Estimates, from a fitted model

Columns: ML-estimated work function [electronvolts]; ML-estimated formation energy [eV atom⁻¹]
MgPdO2, 5.04, -1.82
Li2O2Se5 (No. 15), 4.87, -0.76
Ag1.99Te0.9Se0.1, 4.90, -0.11
Hf3PrP3Pd4, 3.96, -1.11
F, 6.54, -0.22
MnO2Pd, 4.82, -1.43
Fe0.0029Mn0.1421TiSe2, 5.19, -1.22
In4Ru3, 4.25, -0.11
Mg3Ge2F14, 6.01, -3.30
Cs3Ru2Br9, 4.86, -1.21
Cs3I9In2, 4.58, -1.16
Ge3Y, 4.13, -0.53
K2NiO8W2, 3.97, -2.15
Pb0.94Ga0.06, 4.07, 0.01
ZrS0.34Se1.66, 5.30, -1.56
Ba0.05Eu0.95, 2.48, -0.08
Cd7S5Se2, 4.80, -0.77
Pt0.92Os0.08S, 5.57, -0.39
CdCoK2STe2, 3.94, -0.82
Nb0.7Sr0.3B6, 4.11, -0.35
Ba11Se3S8, 3.40, -2.39
Ta0.94Nb0.06, 4.36, -0.03
CsFe2Ir2 (No. 139), 2.28, 0.00
SmLi3Br6 (R-3), 4.62, -1.96
Ba2C2, 1.95, -0.17
CoLu2, 2.79, -0.24